Within ML-DFT (r2SCAN), a (1 0 0) slab of Mn3Be5B10Au2 (P2/m, monoclinic) is found to have a γ_surf of 1.4 J m⁻².